Values estimated by a neural network for real and hypothetical materials (not calculations).

Calculations on the InGaAs2(001)/WN interface with ML-r2SCAN with HSE06 band edges (remark: this method failed a lab check) yield an n-type Schottky barrier height of -0.2 eV.

Calculations on Fe4SeS3O2 (C2) with ML-HSE06 hybrid DFT yield an ion-clamped dielectric constant of 7.3.

Calculations on I-42m Cu2WS4(001) on P42/nmc HfO2(001), fit 3 with ML-r2SCAN+rVV10 with HSE06 band edges yield an E_v(Cu2WS4) - E_v(HfO2) of 2.4 eV.

Calculations on Lu2MoO6 (P2/c) with ML-HSE06 with spin-orbit coupling yield a predicted band gap of 3.7 eV.

With ML-r2SCAN+rVV10 with HSE06 band edges, we obtain for Sb(0001) on YF3(010) (β-YF3 structure) an n-type Schottky barrier height of 4.0 eV.

Calculations on the (001) surface of K4Gd2O5 (P-1) with ML-r2SCAN+rVV10 yield a VBM depth below vacuum of 2.0 eV.

With ML-r2SCAN+rVV10, we obtain for bilayer Ca3Cu2O4Br2 (remark: this method failed a lab check) a work of adhesion (W_ad) of 0.30 J m⁻².

With ML-r2SCAN meta-GGA, we obtain for Lu4TiSn3O14 (R-3m) a valence-band hole effective mass of 1.5 m_0.

With ML-r2SCAN meta-GGA, we obtain for the GaSb(110)/VPd3 interface a γ_int of -0.1 J m⁻².

Calculations on CdBeTe2 (P-4m2) with ML-G0W0 with spin-orbit coupling yield a predicted band gap of 2.5 eV.

With ML-r2SCAN+U, we obtain for BaTc(SO4)2 (R-3) (at 300 K) a κ_lat without phonon-isotope scattering of 2.5 W/(m K).

With ML-RPBE, we obtain for the YVCo3(11-20) surface (P-3m1) a ΔE_ads(CO) at the RPBE level of -2.1 eV.

With ML-RPBE, we obtain for the TaSiAs(001) surface (P4/nmm) a DFT-RPBE adsorption energy E_ads of O of 1.4 eV.

Calculations on KCaMoReO8 (C2) with ML-r2SCAN meta-GGA yield a conduction-band effective mass of 6 m_0.

Calculations on the SrMg2AlN3(101) surface (Pnnm) with ML-r2SCAN meta-GGA yield a surface energy γ of 1.2 J m⁻².

Calculations on a-Ge0.51Se0.25Sb0.12Te0.12 with ML-r2SCAN+rVV10 (remark: a learned potential made the glass) yield a tensile modulus of 37 GPa.

Calculations on amorphous germanium aluminum oxynitride (Al/(Ge+Al) = 0.03, N/(N+O) = 0.83) with ML-r2SCAN meta-GGA (remark: a learned potential made the glass) yield a dielectric constant κ (static) of 10.

Calculations on amorphous hafnium oxynitride (N/(N+O) = 0.58) with ML-r2SCAN+rVV10 (remark: a learned potential made the glass) yield a tensile modulus of 168 GPa.

With ML-HSE06+SOC, we obtain for the AlGaSb (6.25% Al)/InGaAs (37.5% In) heterojunction, coherently strained to (001)-oriented InP (remark: this method failed a lab check) an E_v(Al0.0625Ga0.9375Sb) - E_v(In0.375Ga0.625As) of 0.8 eV.

With ML-r2SCAN meta-GGA, we obtain for the Co(Ca) alloy at 750 K a Gibbs energy of GB segregation of -1.5 eV.

With ML-r2SCAN meta-GGA, we obtain for NaNbSe6 (Cc) an ion-clamped dielectric constant of 7.9.

With ML-r2SCAN+rVV10, we obtain for Ca3SbP (C2/c) a valence-band hole effective mass of 0.9 m_0.

With ML-r2SCAN meta-GGA, we obtain for CoMnCr2Te6 (P-31m) an enthalpy of formation of -0.4 eV/atom.

Calculations on a-S-Ga (10 at.% Ga, balance S) with ML-r2SCAN+D3 (remark: a learned potential made the glass) yield a predicted E_g excluding tail states of 1.9 eV.

Calculations on Y3La on amorphous ZrO2 with ML-r2SCAN meta-GGA (remark: a learned potential made the glass; this method failed a lab check) yield a metal gate effective work function of 3.6 eV.

Calculations on the Ga2AsP(110)/Hf5Si3 interface with ML-r2SCAN with HSE06 band edges (remark: this method failed a lab check) yield an n-type Schottky barrier height of 0.9 eV.

Calculations on the Ru(0001)–1L phosphorene interface with ML-r2SCAN+rVV10 yield an unrelaxed W_sep of 3.8 J m⁻².

With ML-HSE06 hybrid DFT, we obtain for TlGeTe (R-3m) a predicted band gap of 0.0 eV.

With ML-r2SCAN meta-GGA, we obtain for SnSi2O6 (C2/c) (remark: without LO-TO splitting) an ω_max(Γ) of 1112 cm⁻¹.

With ML-r2SCAN meta-GGA, we obtain for an amorphous SiO2–HfO2 dielectric stack incorporating a layer of Ce–Ta–O with cation fractions of 50% Ce and 50% Ta (remark: a learned potential made the glass; this method failed a lab check; the HfO2 is largely crystalline) a threshold voltage shift of -0.44 V.

Calculations on Na5La4Si4O16F (I-4) with ML-r2SCAN+rVV10 yield a predicted band gap of 5.3 eV.

With an ML model of a dielectric-dependent hybrid+SOC, we obtain for the SrHf0.5Sn0.5O3/Ca0.5Pb0.5Hf0.75Ti0.25O3 heterojunction, coherently strained to (001)-oriented KTa0.25Nb0.75O3 (remark: this method failed a lab check) an E_c(Ca0.5Pb0.5Hf0.75Ti0.25O3) - E_c(SrHf0.5Sn0.5O3) of -1.7 eV.